Approximate values from a learned model for materials that may not exist (not first-principles results)

Na2BiScS4 (space group P2/m) by ML-HSE -> predicted band gap 2.5 eV
MgIn(OH)S<sub>2</sub> (space group #166) by an ML model of an optimally tuned hybrid with spin-orbit coupling -> predicted band gap 3.2 eV
PdGe<sub>4</sub>O<sub>4</sub> (space group #216) by an ML model of an optimally tuned hybrid with spin-orbit coupling -> predicted band gap 3.3 eV
YSc2Se4 (space group P2/m) by ML-HSE -> predicted band gap 0.0 eV
C<sub>2</sub>H<sub>18</sub>N<sub>18</sub> (space group #2) by ML-HSE -> predicted band gap 5.6 eV
K<sub>2</sub>CaCdP<sub>2</sub> (space group #72) by ML-HSE -> predicted band gap 2.0 eV
Rb<sub>4</sub>CdSnSc<sub>2</sub>Te<sub>2</sub> (space group #5) by ML-HSE -> predicted band gap 0.7 eV
MoSeCl (space group #216) by ML-HSE -> predicted band gap 1.7 eV
NaLa4Mg2O4F9 (space group I4/mmm) by ML-HSE -> predicted band gap 5.5 eV
Ca<sub>2</sub>MgMoO<sub>6</sub> (space group #12) by ML-HSE -> predicted band gap 3.7 eV
AgHgVO<sub>4</sub> (space group #5) by ML-HSE -> predicted band gap 2.9 eV
Ca5GeO6 (space group P-3m1) by ML-HSE06+D3 -> predicted band gap 3.6 eV
CdGd2O4 (space group Cmc21) by ML-HSE -> predicted band gap 3.6 eV
SrPd4SnP2 (space group P4/mmm) by ML-HSE -> predicted band gap 0.0 eV
CuHg<sub>2</sub>Be<sub>2</sub>GaTe<sub>6</sub> (space group #5) by ML-HSE -> predicted band gap 1.5 eV
Pb<sub>5</sub>Bi<sub>2</sub>Te<sub>8</sub> (space group #164) by ML-HSE -> predicted band gap 0.9 eV
K2ScAlS4 (potassium scandium aluminum sulfide) (space group I-4, #82) by ML-HSE -> predicted band gap 4.1 eV
Sr<sub>7</sub>Cr<sub>16</sub>FeO<sub>48</sub> (space group #12) by ML-HSE -> predicted band gap 2.0 eV
RbLiTbCl<sub>3</sub>O<sub>7</sub> (space group #2) by ML-HSE (remark: 4f levels left out) -> predicted band gap 5.3 eV
MgBeCdZnTe<sub>4</sub> (space group #82) by ML-HSE06+D3 -> predicted band gap 2.7 eV
Ta2LiTeSe4 (space group Cmcm, #63) by ML-HSE -> predicted band gap 0.0 eV
C<sub>2</sub>H<sub>3</sub>InO<sub>5</sub> (space group #122) by ML-HSE -> predicted band gap 6.3 eV
PbZrO<sub>4</sub> (space group #13) by ML-G0W0 with spin-orbit coupling -> predicted band gap 3.4 eV
AlGa<sub>3</sub>Se<sub>5</sub> (space group #130) by ML-HSE06+D3 -> predicted band gap 2.2 eV
Ba<sub>2</sub>ScAlTe<sub>5</sub> (space group #36) by ML-HSE -> predicted band gap 1.6 eV
Tl<sub>2</sub>C<sub>3</sub>O<sub>7</sub> (space group #1) by ML-DD-r2SCANH with spin-orbit coupling -> predicted band gap 5.9 eV
Na<sub>3</sub>LuSi<sub>2</sub>O<sub>7</sub> (space group #176) by ML-HSE -> predicted band gap 5.6 eV
In2AlAsSe3 (space group P1) by ML-HSEsol -> predicted band gap 1.7 eV
H<sub>4</sub>N<sub>2</sub>SO<sub>2</sub> (space group #43) by ML-HSE -> predicted band gap 7.1 eV
K<sub>2</sub>PdC<sub>4</sub> (space group #12) by ML-HSE -> predicted band gap 3.0 eV
Li<sub>3</sub>Ag<sub>6</sub>IrF<sub>18</sub> (space group #38) by ML-HSE -> predicted band gap 0.2 eV
K<sub>3</sub>VTe<sub>4</sub> (space group #62) by ML-HSE -> predicted band gap 1.5 eV